Estimates, from a fitted model

Columns: ML-estimated band gap [eV]; ML-estimated polycrystalline bulk modulus [GPa]; ML-estimated Debye temperature Θ_D [K]
Ba$_{1.8}$Ca$_{0.2}$BiAlTe$_5$: 1.1 31.0 164
Rb$_2$AlGaTe$_4$: 1.9 17.3 148
Y$_2$VCoO$_6$: 1.1 170 474
Li$_{1.9}$K$_{0.1}$HfO$_3$ (C2/c): 5.8 100 477
Cu0.92Ag0.08PS3: 2.1 28.2 246
VGaO4: 3.0 111 514
Ga$_{0.9989}$Ni$_{0.0011}$N (P6$_3$mc): 3.4 205 635
AgCdCs0.08Cr0.92Se3: 1.0 56 176
CaGeN$_2$: 3.7 126 515
NaSnAs0.94Sb0.06S4: 2.2 21.0 210
Co$_3$NiF$_8$: 5.2 106 436
BiPSe$_2$Te: 0.61 36.6 169
Cu$_{0.9}$Pt$_{0.1}$O: 1.3 131 335
Mg$_{0.99}$Zn$_{0.01}$Se: 4.7 63 364
CoTi(BO$_3$)$_2$: 2.5 162 671
K$_6$Sc$_3$Se$_6$N$_5$O$_{24}$: 4.2 34.9 307
TmSr$_5$SbBi$_6$O$_{18}$: 3.0 67 289
Ag$_{1.84}$Rb$_{0.16}$SiS$_3$: 2.7 45.7 215
TaAl2Tl3Se7: 1.7 22.5 140
Ca$_2$MoReO$_6$: 0.43 176 499
Na$_2$PdO$_2$: 1.7 72 373
As0.97O0.03: 0.9 33.9 238
Cs2AgS4P: 2.8 17.1 150
Pr$_{1.95}$Nd$_{0.05}$SO$_2$: 4.1 110 369
Na$_{0.7}$K$_{0.3}$H: 5.0 19.5 418
Cd$_{0.28}$Zn$_{0.5}$S$_{0.72}$Se$_{0.5}$: 2.2 52 247
SrNbP$_4$NO$_{12}$: 3.1 48.6 415
Sb2S0.1Se2.9: 1.2 29.7 174
Eu$_3$Li$_2$Sn$_2$Se$_8$: 1.6 35.3 192
Ba3YbRhO6: 2.2 106 309
La$_{0.9}$Pr$_{0.1}$Be$_3$P$_3$ (P6$_3$/mmc): 0.49 88 504
Na$_{0.89}$Li$_{0.11}$AsSe$_2$: 1.7 21.4 188